# Surrogate-model predictions (not calculations)

Q: What does ML-r²SCAN+rVV10 with HSE06 band edges give for N on the S site in Cd$_4$SeS$_3$ (R3m, No. 160) (remark: further charges may be stable)?
A: The (0/−1) CTL above the VBM is 0.31 eV.

Task: estimate the ML-HSE06 result for C on the N site in Zr$_3$BN$_5$ (P2$_1$/m, No. 11) (remark: further charges may be stable).
Answer: (0/−1) CTL above the VBM 0.59 eV

Q: What does ML-r²SCAN with HSE06 band edges give for N on the O site in Zn$_2$As$_2$O$_7$ (C2/c, No. 15) (remark: further charges may be stable)?
A: The (0/−1) CTL above the VBM is 1.83 eV.

Q: What does ML-HSE06 give for Nb on the W site in WSe$_2$ (P6$_3$/mmc, No. 194) (remark: further charges may be stable)?
A: The (0/−1) CTL above the VBM is 0.13 eV.

Task: estimate the ML-r²SCAN with HSE06 band edges result for W on the H site in LiCl·H$_2$O (Cmcm, No. 63) (remark: further charges may be stable).
Answer: (0/−1) CTL above the VBM 5.05 eV

Q: What does ML-r²SCAN+rVV10 with HSE06 band edges give for Ir on the Sb site in CaSb$_2$F$_{12}$ (P$\bar{1}$, No. 2) (remark: further charges may be stable)?
A: The (0/−1) CTL above the VBM is 4.77 eV.

Task: estimate the ML-r²SCAN+rVV10 with HSE06 band edges result for C on the As site in BiAsSe$_3$ (R3m, No. 160) (remark: further charges may be stable).
Answer: (0/−1) CTL above the VBM 0.16 eV

Q: What does ML-r²SCAN with HSE06 band edges give for antisite Ge on the N sublattice in SrGeN$_2$ (P2$_1$/c, No. 14) (remark: further charges may be stable)?
A: The (0/−1) CTL above the VBM is 1.80 eV.

Q: What does ML-HSE06 give for B on the C site in RbAgCO$_3$ (Ibca, No. 73) (remark: further charges may be stable)?
A: The (0/−1) CTL above the VBM is 0.99 eV.

Q: What does ML-r²SCAN with HSE06 band edges give for an O vacancy in MoO(OH) (Pmn2$_1$, No. 31) (remark: further charges may be stable)?
A: The (0/−1) CTL above the VBM is 2.63 eV.

Task: estimate the ML-r²SCAN with HSE06 band edges result for Li on the Ge site in SnGe$_2$Si (I$\bar{4}$2d, No. 122) (remark: further charges may be stable).
Answer: (0/−1) CTL above the VBM 0.03 eV

Q: What does ML-HSE06 give for Te on Bi's site in AgBiTe2 (I-42d) (remark: further charges may be stable)?
A: The (0/−1) CTL above the VBM is 0.49 eV.